ML estimates for materials that may not exist (not simulated directly)

K2CrH2F8 (space group P2_1/c, no. 14) | ML-r2SCAN+U+rVV10 | distance to the next conduction band of its spin 0.00 eV
K6Np3Se4S2Br8Cl4 (space group C222_1, no. 20) | ML-r2SCAN+rVV10 | distance to the next conduction band of its spin 0.02 eV